Surrogate-model predictions

When interstitial Na adjacent to the N interstitial in wurtzite GaN is calculated with ML-predicted HSE06, the binding energy in the neutral charge state is 1.82 eV. We ran ML-estimated HSE06 on the I_O-Mg_Ga complex in β-Ga2O3 [C2/m] and found that its binding energy for E_F pinned at the host's own trapped hole's level is 2.15 eV. We ran estimated HSE06 hybrid DFT on vanadium in an interstitial position next to a Sb substitutional on Si in zinc-blende Si0.5Ge0.5 [F-43m] (ordered alloy) and found that its pair binding energy (positive = bound) for Fermi energy at the valence band edge is -0.45 eV. When Re on Mo's site next to Ti on Mo's site in molybdenite (MoS2) [P63/mmc] is calculated with ML-HSE06, the reaction energy gain for Re_Mo(+1) + Ti_Mo(-1) → Re_Mo–Ti_Mo(0) is 0.44 eV. We ran ML-predicted HSE06 on the Cu_i-Fe_i pair in rutile TiO2 and found that its energy released by the reaction Cu_i(+1) + Fe_i(+2) → Cu_i–Fe_i(+3) is 0.28 eV. When the H_i-Mn_i complex in diamond-cubic Ge [Fd-3m] is calculated with estimated HSE06, the pair binding energy for a Fermi level at the valence band's top is 0.74 eV. We ran ML-HSE06 on Ni at an interstitial site immediately neighbouring an extra Li atom between lattice sites in diamond and found that its defect-pair binding energy for Li_i(+1) + Ni_i(+1) → Li_i–Ni_i(+2) is -0.71 eV. When the Mo_Al substitutional defect adjacent to the Ni_i defect in θ-Al2O3 is calculated with estimated HSE06, the equilibrium binding energy at the valence band's top is -3.14 eV. We ran ML-estimated HSE06 on a complex of Ag at a Mg site and N in place of one O atom in periclase (MgO) and found that its E_B (neutral) is 0.76 eV. We ran ML-estimated HSE06 on C on N's site next to C on N's site in beta-Si3N4 and found that its binding energy (positive if they attract) (Fermi level at the valence band's top) is 0.44 eV. We ran ML-estimated HSE06 on S on the O sublattice in the first coordination shell of one Ti atom in place of a host Hf atom in ferroelectric orthorhombic HfO2 and found that its binding energy (positive if they attract) (S_O(0) + Ti_Hf(0) → S_O–Ti_Hf(0)) is 0.79 eV. We ran ML-estimated HSE06 on the Se_As substitutional defect and substitutional Ca on the Ga site side by side in zinc-blende GaAs [F-43m] and found that its binding energy (positive if they attract) (Ca_Ga(-1) + Se_As(+1) → Ca_Ga–Se_As(0)) is 0.66 eV. We ran ML-HSE06 on Ta at a Zr site beside Sr at a Zr site in baddeleyite (ZrO2) and found that its binding energy (positive if they attract) (Sr_Zr(0) + Ta_Zr(+1) + h⁺ → Sr_Zr–Ta_Zr(+2)) is 0.38 eV. When a complex of Ge on the Zn site and N at an O site in InGaZnO4 [P2/m] (an ordered alloy) is calculated with ML-estimated HSE06, the binding energy of the pair in charge state +2 is -0.02 eV. We ran estimated HSE06 on As on the Sn site next to a F atom occupying an O site in rutile SnO2 and found that its fixed-charge binding energy (q = +2) is -0.23 eV. When the Mn interstitial paired with the vanadium interstitial in diamond cubic elemental silicon [Fd-3m, no. 227] is calculated with ML-estimated HSE06, the binding energy (positive if they attract) (Mn_i(0) + vanadium_i(+1) → Mn_i–vanadium_i(+1)) is 1.11 eV.